## hafnium germanate (HfGeO₄) (space group #141)
ML-r2SCAN results
G-modulus: 91 GPa

## AlCr₂TiO₈ (space group #65)
ML-r²SCAN+U results
G-modulus: 122 GPa

## Zr₃₆GaSi₂₂AuC₁₈ (space group #160)
ML-r2SCAN results
G-modulus: 103 GPa

## MnAu₈Al₂ (space group #2)
ML-r2SCAN results
G-modulus: 27.1 GPa

## In₂GaAuO₆ (space group #2)
ML-r2SCAN results
G-modulus: 55 GPa

## Zn₃TlS₄Cl (space group #33)
ML-r²SCAN+rVV10 results
G-modulus: 19.2 GPa

## Er₃TaN₄ (space group #65)
ML-r2SCAN results
G-modulus: 164 GPa

## Sr₂Ta₃Ga₄ (space group #12)
ML-PBEsol results
G-modulus: 40.4 GPa

## Li₂Y₃ (space group #2)
ML-PBEsol results
G-modulus: 15.1 GPa

## gallium antimonate (GaSbO₄) (space group #109)
ML-r2SCAN results
G-modulus: 110 GPa

## lithium dihydrogen arsenate (LiH₂AsO₄) (space group #33)
ML-r2SCAN results
G-modulus: 17.4 GPa

## Zn₂PdO₄ (space group #91)
ML-r2SCAN results
G-modulus: 61 GPa

## Nb₆MoC₇ (space group #189)
ML-r2SCAN results
G-modulus: 202 GPa

## BaYMg₃Sc₃P₈Pt₈ (space group #41)
ML-r2SCAN results
G-modulus: 54 GPa

## Ba₅Sc₁₀Se₈S₁₂ (space group #59)
ML-r2SCAN results
G-modulus: 33.8 GPa

## LiV₃O₆(SeO₃)₂ (space group #173)
ML-r2SCAN results
G-modulus: 28.4 GPa